Estimates for ideal, clean interfaces

Task: estimate the surrogate r2SCAN+rVV10 result for Cmcm YGe(001)/C2/m Sr$_2$Ru$_3$O$_{10}$(100).
Answer: work of separation 2.9 J/m²